Values estimated by a neural network for known or invented materials (not first-principles results):

Ir₃Ni on an a-ZrO₂ substrate by ML-r2SCAN (remark: a learned potential made the glass) → unrelaxed work of separation 1.95 J/m²
Ta₃Bi on an a-ZrO₂ substrate, with 4.5 O/nm² at the interface by ML-r2SCAN (remark: a learned potential made the glass) → unrelaxed work of separation 2.53 J/m²
crystalline NbHfN₂ on an a-Al₂O₃ substrate by ML-r2SCAN (remark: a learned potential made the glass) → unrelaxed work of separation 0.93 J/m²
SnRu on amorphous ZrO2 by ML-r2SCAN (remark: a learned potential made the glass) → unrelaxed work of separation 0.33 J/m²
Sr₃Ta on an a-ZrO₂ substrate, with 4.5 O/nm² at the interface by ML-r2SCAN (remark: a learned potential made the glass) → unrelaxed work of separation 3.33 J/m²
Mg₃Al on an a-Al₂O₃ substrate, with 4.5 O/nm² at the interface by ML-r2SCAN (remark: a learned potential made the glass) → unrelaxed work of separation 2.74 J/m²
Hf₃Ru on an a-HfO₂ substrate by ML-r2SCAN (remark: a learned potential made the glass) → unrelaxed work of separation 3.66 J/m²
crystalline Hf3TiC4 on amorphous HfSiO4 by ML-r2SCAN (remark: a learned potential made the glass) → unrelaxed work of separation 1.25 J/m²
HfSn on an a-SiO₂ substrate by ML-r2SCAN (remark: a learned potential made the glass) → unrelaxed work of separation 0.46 J/m²
crystalline AgTi on an a-HfO₂ substrate by ML-r2SCAN (remark: a learned potential made the glass) → unrelaxed work of separation 2.84 J/m²
crystalline Ti₃Cd on an a-Al₂O₃ substrate by ML-r2SCAN (remark: a learned potential made the glass) → unrelaxed work of separation 3.23 J/m²
Pt₃Ru on an a-HfSiO₄ substrate, with 2 O/nm² at the interface by ML-r2SCAN (remark: a learned potential made the glass) → unrelaxed work of separation 1.10 J/m²
Zn3Ir on amorphous HfO2 by ML-r2SCAN (remark: a learned potential made the glass) → unrelaxed work of separation 1.27 J/m²
crystalline Mo3ZrC4 on amorphous HfO2 with 4.5 O/nm² between them by ML-r2SCAN (remark: a learned potential made the glass) → unrelaxed work of separation 3.13 J/m²
NbMo on an a-Al₂O₃ substrate by ML-r2SCAN (remark: a learned potential made the glass) → unrelaxed work of separation 2.51 J/m²
Al₃Co on an a-ZrO₂ substrate, with 4.5 O/nm² at the interface by ML-r2SCAN (remark: a learned potential made the glass) → unrelaxed work of separation 3.17 J/m²
GaTa on an a-Al₂O₃ substrate by ML-r2SCAN (remark: a learned potential made the glass) → unrelaxed work of separation 0.91 J/m²
Sr₃Co on an a-SiO₂ substrate by ML-r2SCAN (remark: a learned potential made the glass) → unrelaxed work of separation 2.66 J/m²
crystalline CrMoN₂ on an a-Al₂O₃ substrate, with 2 O/nm² at the interface by ML-r2SCAN (remark: a learned potential made the glass) → unrelaxed work of separation 2.39 J/m²
crystalline IrMo on an a-SiO₂ substrate by ML-r2SCAN (remark: a learned potential made the glass) → unrelaxed work of separation 1.49 J/m²
Tl₃Ni on an a-HfO₂ substrate by ML-r2SCAN (remark: a learned potential made the glass) → unrelaxed work of separation 0.33 J/m²
crystalline TcW on an a-Al₂O₃ substrate by ML-r2SCAN (remark: a learned potential made the glass) → unrelaxed work of separation 2.34 J/m²
NbBi on amorphous ZrO2 by ML-r2SCAN (remark: a learned potential made the glass) → unrelaxed work of separation 0.28 J/m²
crystalline Nb₃AlN₄ on an a-HfO₂ substrate by ML-r2SCAN (remark: a learned potential made the glass) → unrelaxed work of separation 2.37 J/m²